{"compound": "YGa6/BP(001) contact", "method": "ML-r²SCAN", "interfacial energy [J/m²]": 0.5}
{"compound": "amorphous (ZrO2)0.874(Al2O3)0.093(TiO2)0.033", "method": "ML-r2SCAN+rVV10", "remark": "a learned potential made the glass", "formation energy relative to the pure elements [eV/atom]": -3.6}
{"compound": "tetragonal Ag3VO4 (silver orthovanadate)", "space_group": "P-421c", "method": "ML-r²SCAN", "high-frequency relative permittivity": 5.3}
{"compound": "Re(0001) on HfO2(210) (polar orthorhombic hafnia structure)", "method": "ML-r2SCAN+rVV10 with HSE06 band edges", "E_c − E_F at the interface [eV]": 2.5}